Surrogate-model predictions for materials that may not exist (not first-principles results).

When Cs2BaThSe4 (P2/m) is calculated with ML-r²SCAN+rVV10, the m_h* is 1.10 m0.
When amorphous SiO2/HfO2 with a mixed-oxide dipole layer (75% Na, 25% Sn) is calculated with ML-r²SCAN (remark: a learned potential made the glass; this method failed a lab check; the HfO2 is largely crystalline), the ΔV_T is -1.262 V.